# Values estimated by a neural network for real and hypothetical materials

[ML-DFT (r2SCAN)] RbCuCeS3 [Cmcm]: hole polaron binding = 79 meV
[ML-DFT (r2SCAN)] orthorhombic Sm4O4Se3 [Amm2, No. 38]: hole polaron binding = 66 meV